Estimated by a model fitted to DFT

We ran ML-HSE on a S substitutional on O adjacent to a N substitutional on O in ZnO and found that its Eb (N_O^0 + S_O^0 ⇌ (N_O-S_O)^0, positive means attraction) is 0.19 eV.
We ran ML-HSE on an Au-vacancy complex in cubic diamond (C) and found that its Eb (Au_C^- + V_C^- ⇌ (Au_C-V_C)^2-, positive means attraction) is 6.99 eV.
When Al on Si's site next to Al on Si's site in 3C-SiC (F-43m) is calculated with estimated HSE, the Eb (Al_Si^0 + Al_Si^0 ⇌ (Al_Si-Al_Si)^0, positive means attraction) is 0.17 eV.
We ran ML-estimated HSE on N in an interstitial position adjacent to a vacancy on the O sublattice in monoclinic ZrO2 (remark: shallow levels aren't counted) and found that its transition level (5+/4+) above Ev is 0.86 eV.
We ran surrogate HSE on diffusion of interstitial Sn in bulk 2H-WSe2 (net charge 0) and found that its migration barrier is 1.11 eV.
We ran ML-HSE on a La substitutional on Ga adjacent to a F substitutional on N in GaN and found that its Eb (F_N^2+ + La_Ga^0 ⇌ (F_N-La_Ga)^2+, positive means attraction) is 0.74 eV.
When an O interstitial adjacent to a vacancy on the In sublattice in bixbyite In2O3 is calculated with estimated HSE, the Eb (V_In^- + O_i^0 ⇌ (V_In-O_i)^-, positive means attraction) is 1.61 eV.
We ran ML-predicted r²SCAN on diffusion of interstitial Cu in Si (doubly positive) and found that its migration barrier is 0.4 eV.
When P on N's site next to Te on N's site in wurtzite AlN (P63mc) is calculated with estimated HSE, the Eb (P_N^+ + Te_N^+ ⇌ (P_N-Te_N)^2+, positive means attraction) is 0.18 eV.
When Ni in an interstitial position adjacent to an In interstitial in InP is calculated with ML-predicted HSE (remark: shallow levels aren't counted), the transition level (3+/+) above Ev is 0.54 eV.
We ran ML-r²SCAN on Nb migration by the vacancy mechanism in CaF2 (Fm-3m) (fluorite-type, on Ca's site, paired with a vacancy of Ca, charge +1) and found that its migration barrier is 2.69 eV.
When a Sc substitutional on Mg adjacent to a P substitutional on O in MgO is calculated with ML-estimated HSE (remark: shallow levels aren't counted), the transition level (4+/2+) above Ev is 0.66 eV.